These calculated values have been blurred a little, so none is exact.

Our approximate HSE06 hybrid DFT estimate of the Ec − ε(+/-) for the Ge–H complex (Ge_Si–H_i) in silicon is 0.1 eV.
Checked the approximate HSE06 hybrid DFT Ec − ε(+/-) for H in an interstitial position in aluminum nitride and got about 2.52 eV.
Question: For the Nb–vacancy complex (Nb_W–V_W) in 2H-tungsten diselenide (remark: at or just beyond a band edge in HSE06), what is the Ec − ε(+/0) in approximate HSE06 hybrid DFT? Answer: 2.3 eV.
Density functional theory with approximate HSE06 hybrid DFT puts the Ec − ε(2+/0) for the H–H complex (H_i–H_i) in rhombohedral perovskite LAO at about 1.71 eV.
Property: Ec − ε(0/2-); system: the C–C complex (C_Si–C_Si) in beta-silicon nitride (P63/m, #176); approximate HSE06 hybrid DFT value: about 2.34 eV.
According to approximate HSE06 hybrid DFT, the Ec − ε(2+/+) for an Al vacancy in theta-aluminum oxide (remark: v_Al(+2) can rearrange into a lower defect; the host may rearrange around v_Al(+2); the host may rearrange around v_Al(+1)) equals about 6.31 eV.
The predicted Ec − ε(+/0) for Y incorporated on the Ti sublattice in anatase titania (remark: the host may rearrange around Y_Ti(+1)), using approximate HSE06 hybrid DFT, is 2.40 eV.
Result for the Zn–vacancy complex (Zn_In–V_P) in indium(III) phosphide, approximate HSE06 hybrid DFT level, Ec − ε(2+/0): about 0.72 eV.
Modelling the C–C complex (C_O–C_O) in monoclinic zirconium dioxide (P21/c, #14) (remark: a level of C_O–C_O may be missing) with approximate HSE06 hybrid DFT, one finds that the Ec − ε(0/2-) is 0.87 eV.
Method: approximate HSE06 hybrid DFT; property: Ec − ε(0/-); structure: the Cl–Sc complex (Cl_C–Sc_Si) in 4H-silicon carbide; value: about 0.8 eV.
In approximate HSE06 hybrid DFT, the Ec − ε(0/-) associated with B on C's site next to Be on C's site in C (Fd-3m) is 4.53 eV.
Method: approximate HSE06 hybrid DFT; property: Ec − ε(5+/+); structure: the C–Li complex (C_O–Li_i) in monoclinic hafnia (remark: C_O–Li_i(+5) may not be converged); value: 2.67 eV.
Note that the approximate HSE06 hybrid DFT Ec − ε(0/-) for the Li–Li complex (Li_Ga–Li_Ga) in gallium(III) nitride (remark: the host may rearrange around Li_Ga–Li_Ga(0); the host may rearrange around Li_Ga–Li_Ga(-1)) is about 2.20 eV.
